Machine-learning estimates, not calculations

| crystal | space group | case | functional | remark | result |
|---|---|---|---|---|---|
| wurtzite ZnO | - | complex of one P atom in place of a host Zn atom and Na substituting for Zn at nearest-neighbour separation | ML-estimated HSE06 | shallow levels aren't counted | thermodynamic +2/0 level above the valence band 2.17 eV |
| zinc-blende ZnSe | F-43m | complex of F substituting for Se and Ge substituting for Zn | surrogate HSE06 | shallow levels aren't counted | ε(+1/-1) above the valence band maximum 2.23 eV |